Estimates for ideal, clean interfaces

| Formula | Theory | W_sep [J m⁻²] |
|---|---|---|
| BiOCl(001) deposited on AgAuF4(100) | ML-predicted r²SCAN+rVV10 | 0.27 |
| Cu2GeTe3(010) deposited on Na(110) | ML-predicted r²SCAN+rVV10 | 1.46 |